# Machine-learning estimates for real and hypothetical materials (not calculations)

an AlCoFeTa(110) slab (F-43m) was studied in ML-r2SCAN, where its work function equals 4.7 eV.
a Cu3RuSc2(21-31) slab (R-3m) was studied in ML-r2SCAN, where its work function equals 3.6 eV.
Within ML-r2SCAN+rVV10, the (210) surface of ZnMo4N5 (I-4) is found to have a work function of 4.3 eV.
The (0001) surface of TmAg2Si (R-3) was studied in ML-r2SCAN, where its work function equals 3.8 eV.